Estimates for ideal, clean interfaces

orthorhombic Pt₂Ge₃ (100) with a tetragonal Ta₃B₂ (100) overlayer by ML-estimated r²SCAN+rVV10 → work of separation 5.74 J/m²
P42/mnm RuO2(110) on F-43m HfPdSn(110) by ML-estimated r²SCAN+rVV10 (remark: this method failed a lab check: work of separation) → work of separation 3.74 J/m²
Cmcm LaRh(111) on Pnma SnSe(100) by ML-estimated r²SCAN+rVV10 (remark: this method failed a lab check: work of separation) → work of separation 1.37 J/m²
rhombohedral InF₃ (10-14) with a tetragonal Mo₃B₂ (110) overlayer by ML-estimated r²SCAN+rVV10 (remark: this method failed a lab check: work of separation) → work of separation 2.16 J/m²
hexagonal MoTe₂ (0001) with a MAX-phase Ti₂GaN (0001) overlayer by ML-estimated r²SCAN+rVV10 (remark: this method failed a lab check: work of separation) → work of separation 1.89 J/m²
cubic LiBr (100) with a tetragonal Bi₂O₂Te (101) overlayer by ML-estimated r²SCAN+rVV10 → work of separation 0.32 J/m²
cubic HfC (100) with a hexagonal Nb₃S₄ (10-10) overlayer by ML-estimated r²SCAN+rVV10 → work of separation 1.78 J/m²
TiAl (101)/anti-anatase-structured Mo₂N (100) interface by ML-estimated r²SCAN+rVV10 (remark: this method has passed no lab check, and failed one on pairs that react) → work of separation 3.75 J/m²